Y6MnFe3Si2AgS19 [P3]
functional: ML-r2SCAN meta-GGA
hole mass: 7.6 m_e

Cs9K4Te9As3P6 [P-1]
functional: ML-r²SCAN+rVV10
hole mass: 5.3 m_e

In5Sc3Se5I9Br [P1, no. 1]
functional: ML-r²SCAN+rVV10
hole mass: 2.34 m_e

CeTeCl [P-1, no. 2]
functional: ML-r²SCAN+rVV10
hole mass: 12.1 m_e